## RhYXeF12 (space group Cc, monoclinic)
ML-r2SCAN+rVV10 results
density-of-states mass of conduction electrons: 17.7 m₀